Surrogate-model predictions

Task: estimate the ML-estimated r2SCAN+rVV10 result for RuAl(110) in contact with Ca-terminated CaZrO3(010) (orthorhombic perovskite type) (remark: this method failed a lab check: a work of adhesion's change between two substrates).
Answer: interfacial work of separation 1.17 J/m^2

Q: What does ML-estimated r2SCAN+rVV10 give for the hexagonal NbSe2(0001)/B1 NdS(100) interface?
A: The interfacial work of separation is 1.28 J/m^2.

Q: What does ML-estimated r2SCAN+rVV10 give for the body-centered cubic Li(100)/hexagonal WC(10-10) interface?
A: The interfacial work of separation is 2.76 J/m^2.

Q: What does ML-estimated r2SCAN+rVV10 give for the cubic GaAs(110)/tetragonal Ba3In2O6(001) interface?
A: The interfacial work of separation is 0.39 J/m^2.

Task: estimate the ML-estimated r2SCAN+rVV10 result for the FeB-type ZrGe(001)/cubic BaNbO3(110) interface.
Answer: interfacial work of separation 1.25 J/m^2

Task: estimate the ML-estimated r2SCAN+rVV10 result for the NaCl-type TbN(100)/trigonal CaMg2N2(10-11) interface.
Answer: interfacial work of separation 1.47 J/m^2

Task: estimate the ML-estimated r2SCAN+rVV10 result for the cubic CdTe(110)/tetragonal Sr4As2O(001) interface.
Answer: interfacial work of separation 0.54 J/m^2

Q: What does ML-estimated r2SCAN+rVV10 give for the cubic CsBr(110)/tetragonal CdSiAs2(101) interface?
A: The interfacial work of separation is 0.37 J/m^2.

Q: What does ML-estimated r2SCAN+rVV10 give for the hexagonal Zn(0001)/hexagonal Co(0001) interface?
A: The interfacial work of separation is 2.86 J/m^2.

Task: estimate the ML-estimated r2SCAN+rVV10 result for the cubic RuAl(100)/body-centered cubic V(100) interface.
Answer: interfacial work of separation 8.51 J/m^2

Q: What does ML-estimated r2SCAN+rVV10 give for Pm-3n Nb3Pt(100) on Pm-3n Nb3Sn(110)?
A: The interfacial work of separation is 4.7 J/m^2.

Task: estimate the ML-estimated r2SCAN+rVV10 result for Pm-3m MgPd(110) on Pm-3m Ba3SnO(110).
Answer: interfacial work of separation 1 J/m^2

Q: What does ML-estimated r2SCAN+rVV10 give for the tetragonal Ir3Si(101)/monoclinic Y2Si2O7(110) interface (remark: this method failed a lab check: work of separation)?
A: The interfacial work of separation is 1.22 J/m^2.

Q: What does ML-estimated r2SCAN+rVV10 give for the stannite-type Ag2ZnSnS4(001)/cubic ZnAl2O4(100) interface?
A: The interfacial work of separation is 0.95 J/m^2.

Q: What does ML-estimated r2SCAN+rVV10 give for the cubic PtP2(110)/orthorhombic PrScO3(100) interface?
A: The interfacial work of separation is 1.48 J/m^2.

Task: estimate the ML-estimated r2SCAN+rVV10 result for the hexagonal AuSn(0001)/tetragonal MoO2(100) interface.
Answer: interfacial work of separation 0.74 J/m^2